Properties predicted by machine learning for materials that may not exist (not simulated directly)

When CsN3(112) [I4/mcm] on top of Y2SiO5(20-1) [C2/c] is calculated with ML-r²SCAN+rVV10 with HSE06 band edges, the valence band offset (CsN3 relative to Y2SiO5) is 0.6 eV.

We ran ML-DFT (r2SCAN) on Si0.87Sc0.13O1.05N0.59 glass (remark: a learned potential made the glass) and found that its estimated energy gap including band tails is 3.2 eV.

We ran ML-HSEsol on BaGeSe3 (P4/mmm) and found that its electronic part of the relative permittivity (ε_el) is 5.9.

When tetragonal Fe3B2P6Pd2Rh11 (P-4m2, tetragonal) is calculated with ML-DFT (r2SCAN), the modulus of rigidity is 74 GPa.

When Ba2ZnSb2(110) [Ibam] on top of Sr3V2O8(01-12) [R-3m] is calculated with ML-r²SCAN+rVV10 with HSE06 band edges, the valence band offset (Ba2ZnSb2 relative to Sr3V2O8) is 4.6 eV.

We ran ML-r²SCAN+rVV10 on U(HPS3)2 (P-3m1) and found that its CBM effective mass is 10 m_0.

When tetragonal YRh6Mo (P4/mmm, tetragonal) is calculated with ML-DFT (r2SCAN), the intraband plasma frequency is 5.0 eV.

We ran ML-DFT (r2SCAN) on orthorhombic Rh2FeY2 (Immm, orthorhombic) and found that its estimated energy gap is 0.0 eV.

When tetragonal Pu4UO10 (I4/m, tetragonal) is calculated with ML-hybrid DFT (HSE06), the estimated energy gap is 0.5 eV.

We ran ML-r²SCAN+rVV10 with HSE06 band edges on Sc2Te3(001) [Fddd] with an Y2BiO2(101) [I4/mmm] overlayer (remark: this method failed a lab check) and found that its electron barrier height is 0.2 eV.

We ran ML-r²SCAN+rVV10 on the PbBrF(001) [P4/nmm]/Ba4Ta2O9(10-12) [P6_3/m] interface (remark: this method failed a lab check) and found that its work of separation is 0.4 J/m².

We ran an ML model of a dielectric-dependent hybrid + spin-orbit coupling on Na0.5Ag0.5NbO3/BaGeO3 on PbSnO3(001) (remark: this method failed a lab check) and found that its conduction band offset (BaGeO3 relative to Na0.5Ag0.5NbO3) is -1.3 eV.

We ran ML-r²SCAN with HSE06 band edges on a film of Co2Si on Si(001), with La segregated at the interface (remark: this method failed a lab check) and found that its electron barrier height is 0.4 eV.

When a-SiO2/a-HfO2 (oxide layer: 75% Sr + 25% La) is calculated with ML-DFT (r2SCAN) (remark: a learned potential made the glass; this method failed a lab check; the HfO2 is largely crystalline), the Vth change is -1.06 V.

We ran ML-r²SCAN and r²SCAN+rVV10 on orthorhombic ordered SrTe0.8S0.2 (Immm, orthorhombic) and found that its electronic part of the relative permittivity (ε_el) is 5.2.

When the interface of In0.375Al0.625As0.6875P0.3125 with In0.3125Ga0.6875As0.9375P0.0625, coherently strained to (001)-oriented InP is calculated with ML-HSE06 + spin-orbit coupling (remark: this method failed a lab check), the valence band offset (In0.375Al0.625As0.6875P0.3125 relative to In0.3125Ga0.6875As0.9375P0.0625) is -0.4 eV.